trigonal AsF₆Ti in P31m; ML-DFT-HSE06; optical dielectric constant 2.4
a-Sb₈₀Ge₁₆Si₄; an ML model of a learned potential; mass density 5.5 g cm⁻³
orthorhombic InBr (010)/orthorhombic BaTiO₃ (100); ML-r2SCAN+rVV10 with HSE06 band edges; valence band offset ΔE_v (positive if lower in BaTiO₃) 2.9 eV
tetragonal FeRuSc₄ in P4/mmm; ML-DFT-r2SCAN; bulk modulus K 77 GPa